A fitted model's guesses (not first-principles results)

Within ML-r2SCAN meta-GGA, a neutral gold monovacancy (V_Au) in Ba7Zn2Ag2Sn4Au3 (P-4m2) (gold chemical potential at its upper limit) is found to have a formation energy of 1.4 eV.
Within ML-r2SCAN meta-GGA, ScSi on CdS(000-1) is found to have an interface energy of -1.5 J/m².
rhombohedral Sr3P2O8(0001) deposited on orthorhombic perovskite YScO3(001), fit 2 was studied in ML-r²SCAN+rVV10 with HSE06 band edges, where its valence offset (film less substrate) equals -1.4 eV.
Within ML-HSE06 hybrid DFT, In3Te4Br (C2) is found to have a predicted band gap of 1.7 eV.